- CsCa(CO3)F (P-62m, no. 189), (10-11)-oriented surface, from the bulk band edges: ML-r2SCAN ionisation energy 5.29 eV
- Pb2Ti3O8 (Cm, no. 8), (010)-oriented surface, from the bulk band edges: ML-HSE06 ionisation energy 6.08 eV